Estimates, from a fitted model

For each compound: ML-estimated lattice constant c [Å]; ML-estimated volume per atom [Å³]; ML-estimated bulk modulus [GPa]; ML-estimated characteristic Debye temperature [K]; ML-estimated enthalpy of formation ΔH_f [eV/atom]
SmSb2Ni (P4/nmm), 9.21, 22, 80, 256, -0.80
tetragonal TiCdIn$_2$O$_6$ (P4mm), 11.89, 12.2, 160, 422, -2.18
hexagonal SrH$_6$Cl$_2$O$_{11}$ (P6$_3$/m), 7.69, 10.8, 29, 312, -0.91
trigonal GaBaSiBr (P3m1), 9.70, 28, 39, 252, -1.09
RbIBr2 (R-3m), 14.12, 38, 10, 108, -1.12
hexagonal Ti$_3$Si$_{0.2}$Ge$_{0.8}$C$_2$ (P6$_3$/mmc), 18.67, 12.2, 180, 731, -0.91
Nb0.5V0.5S2 (R3m), 16.41, 18.4, 57, 316, -1.10
hexagonal NiZn$_2$ (P6$_3$/mmc), 6.69, 13.0, 120, 354, -0.24
hexagonal Hg$_9$Co$_2$Sr (P6/mmm), 4.283, 21, 58, 139, -0.08
tetragonal Ca$_{12}$Ge$_{17}$B$_8$O$_{58}$ (P$\bar{4}$), 6.12, 11.6, 110, 502, -2.57
Rb2Zn3SnAs4 (I4/mmm), 17.22, 26, 37, 227, -0.42
tetragonal Cu$_2$ZnSnS$_{1.09}$Se$_{2.91}$ (I$\bar{4}$), 10.70, 22, 63, 259, -0.52
tetragonal BiAgOF (P4/nmm), 10.30, 16.4, 69, 173, -1.21
tetragonal Sr$_2$I$_2$Fe$_2$OSe$_2$ (I4/mmm), 18.35, 25, 40, 190, -1.55
SmAlSb (P6/mmm), 7.24, 25, 62, 254, -0.81
hexagonal InCrS (P6/mmm), 7.89, 19.0, 59, 261, -0.54
tetragonal TlKC$_4$O$_4$ (I4$_1$/a), 10.31, 15.1, 28, 227, -0.89
tetragonal Fe$_2$YbP$_2$ (I4/mmm), 8.88, 14.2, 90, 350, -0.93
rhombohedral Sn$_{0.7}$Bi$_2$Te$_4$In$_{0.3}$ (R$\bar{3}$m), 45.10, 33, 36, 152, -0.26
Hg2GaCuS4 (I-42m), 10.91, 22, 66, 221, -0.46
rhombohedral Ir$_3$Cd$_{13}$ (R$\bar{3}$c), 6.60, 21, 80, 202, -0.06
tetragonal Nd$_{0.98}$Yb$_{0.02}$Zn$_{11}$ (I4$_1$/amd), 9.54, 16.1, 90, 355, -0.23
SrLa2ZnO5 (I4/mcm), 11.65, 14.6, 120, 394, -3.19